Surrogate-model predictions

Pm-3m SrHg(100) on Fd-3m YNi2(110) / surrogate r2SCAN+rVV10 / ideal work of separation (W$_{sep}$): 2.28 J m⁻²
Fm-3m NbC(100) on Pm-3m LaPb3(100) / surrogate r2SCAN+rVV10 / ideal work of separation (W$_{sep}$): 1.43 J m⁻²
HfRu (110) grown on MgAl$_2$Se$_4$ (0001) / surrogate r2SCAN+rVV10 (remark: this method failed a lab check: work of separation) / ideal work of separation (W$_{sep}$): 0.82 J m⁻²
Bi$_2$S$_3$ (100) grown on AgInS$_2$ (110) / surrogate r2SCAN+rVV10 / ideal work of separation (W$_{sep}$): 0.41 J m⁻²
KCl (110)–La (001) interface / surrogate r2SCAN+rVV10 (remark: this method failed a lab check: a work of adhesion's change between two substrates) / separation work: 0.59 J m⁻²
rhombohedral LiCoO₂(101̄4) on an orthorhombic LaInO₃(100) substrate / surrogate r2SCAN+rVV10 / ideal work of separation (W$_{sep}$): 1.28 J m⁻²
Mo$_3$Ge (100) grown on Sr$_4$As$_2$O (001) / surrogate r2SCAN+rVV10 (remark: this method failed a lab check: work of separation) / ideal work of separation (W$_{sep}$): 2.11 J m⁻²
Fm-3m HoTe(100) on Fm-3m NaI(100) / surrogate r2SCAN+rVV10 (remark: this method failed a lab check: work of separation) / ideal work of separation (W$_{sep}$): 0.55 J m⁻²
P-31m Ta2N(10-10) on Fm-3m LaTe(100) / surrogate r2SCAN+rVV10 / ideal work of separation (W$_{sep}$): 1.92 J m⁻²
Ba$_5$Ta$_4$O$_{15}$ (0001) grown on AuBr (001) / surrogate r2SCAN+rVV10 / ideal work of separation (W$_{sep}$): 0.27 J m⁻²
PbF$_2$ (110) grown on CdTe (110) / surrogate r2SCAN+rVV10 / ideal work of separation (W$_{sep}$): 0.22 J m⁻²
Ga (001) grown on MoSi$_2$ (110) / surrogate r2SCAN+rVV10 / ideal work of separation (W$_{sep}$): 2.26 J m⁻²
CuInO$_2$ (01-12) grown on YInO$_3$ (10-10) / surrogate r2SCAN+rVV10 / ideal work of separation (W$_{sep}$): 1.16 J m⁻²
I-4 Ti3Ge(101) on P6/mmm SrAg5(0001) / surrogate r2SCAN+rVV10 / ideal work of separation (W$_{sep}$): 2.33 J m⁻²
Ta$_3$B$_2$ (110) grown on MgCu$_2$ (111) / surrogate r2SCAN+rVV10 / ideal work of separation (W$_{sep}$): 3.76 J m⁻²
cubic LaAlO$_3$ (110) grown on FeP$_2$ (010) / surrogate r2SCAN+rVV10 / ideal work of separation (W$_{sep}$): 1.18 J m⁻²
NbIr$_3$ (110) grown on HfH$_2$ (112) / surrogate r2SCAN+rVV10 / ideal work of separation (W$_{sep}$): 4.08 J m⁻²
Th$_2$N$_2$Te (103) grown on Cs$_2$GeF$_6$ (110) / surrogate r2SCAN+rVV10 / ideal work of separation (W$_{sep}$): 0.61 J m⁻²
PdTe (0001) grown on HfS$_3$ (001) / surrogate r2SCAN+rVV10 (remark: this method failed a lab check: work of separation) / ideal work of separation (W$_{sep}$): 0.6 J m⁻²
Zr$_3$Te (100) grown on HfSi$_2$ (010) / surrogate r2SCAN+rVV10 / ideal work of separation (W$_{sep}$): 3.51 J m⁻²
LaRh (010) grown on MgAg (110) / surrogate r2SCAN+rVV10 / ideal work of separation (W$_{sep}$): 1.46 J m⁻²
P-6m2 LiPd(10-10) on C2/m Sc2Si2O7(010) / surrogate r2SCAN+rVV10 (remark: this method failed a lab check: work of separation) / ideal work of separation (W$_{sep}$): 1.65 J m⁻²
ThN (100) grown on Zr$_3$Ge (100) / surrogate r2SCAN+rVV10 / ideal work of separation (W$_{sep}$): 2.34 J m⁻²
rhombohedral BaTiO$_3$ (11-20) grown on C-type Pr$_2$O$_3$ (110) / surrogate r2SCAN+rVV10 / ideal work of separation (W$_{sep}$): 1.76 J m⁻²